# Values estimated by a neural network (not calculations)

Calculations on a Sn dopant on a P site in rhombohedral Li4P2Sr (space group R-3m) with ML-r²SCAN with HSE06 band edges (remark: further charges may be stable) yield a trap level Et − Ev (+1/0) of 0.30 eV.